Predictions of a model fitted to DFT

Compound	Theory	Remark	Work of separation (WoS) [J/m²]
K(110)/B-terminated HfB₂(0001)	ML-r2SCAN+rVV10	this method failed a lab check	2.0
Rh(111) on NiSi(111) (MnP structure)	ML-r2SCAN+rVV10	this method failed a lab check	4.5
Cd(0001) on ZrO2(110) (polar orthorhombic hafnia structure)	ML-r2SCAN+rVV10	this method failed a lab check	0.8
Bi(0001) on HfGeO4(112) (scheelite structure)	ML-r2SCAN+rVV10	this method failed a lab check	0.7
Au(111)/Al-terminated Ti₂AlC(0001)	ML-r2SCAN+rVV10	this method failed a lab check	3.0
Al3Sc(111) on Ti-ended PbTiO3(100) (tetragonal perovskite structure)	ML-r2SCAN+rVV10	this method failed a lab check	1.5
Ir(001)/Mo-terminated MoC(0001)	ML-r2SCAN+rVV10	this method failed a lab check	6.2
Tl(0001)/TaSi₂(11−21)	ML-r2SCAN+rVV10	this method failed a lab check	1.4
Li(110)/Si-terminated CoSi(111)	ML-r2SCAN+rVV10	this method failed a lab check	2.5
Ag(111)/NbB(111)	ML-r2SCAN+rVV10	this method failed a lab check	2.5
Sb(0001)/baddeleyite-type ZrO₂(111)	ML-r2SCAN+rVV10	this method failed a lab check	0.3
Zr(0001)/N-terminated Ti₃AlN(001)	ML-r2SCAN+rVV10	this method failed a lab check	3.3
Ba(110)/Ta₃N₅(110)	ML-r2SCAN+rVV10	this method failed a lab check	1.6
Cr(110)/NaTaO₃(120)	ML-r2SCAN+rVV10	this method failed a lab check	1.7
W(110) on Ti-ended TiB2(0001) (aluminium diboride structure)	ML-r2SCAN+rVV10	this method failed a lab check	5.9
Pt₃Sn(111)/C54-type TiSi₂(001)	ML-r2SCAN+rVV10	this method failed a lab check	3.6
CuAu(101)/YOF(0001)	ML-r2SCAN+rVV10	this method failed a lab check	0.5
Ni(001) on Y2O3(110) (bixbyite structure)	ML-r2SCAN+rVV10	this method failed a lab check	1.7
Ba(110)/RuB₂(110)	ML-r2SCAN+rVV10	this method failed a lab check	2.4
Bi(0001)/C-terminated W₂C(110)	ML-r2SCAN+rVV10	this method failed a lab check	1.0
Ir(111)/ZnF₂(100)	ML-r2SCAN+rVV10	this method failed a lab check	0.7
Os(0001)/zinc blende-type SiC(110)	ML-r2SCAN+rVV10	this method failed a lab check	4.0
In(101)/B-terminated AlB₂(0001)	ML-r2SCAN+rVV10	this method failed a lab check	1.5
RuAl(110)/SrVO₃(110)	ML-r2SCAN+rVV10	this method failed a lab check	1.6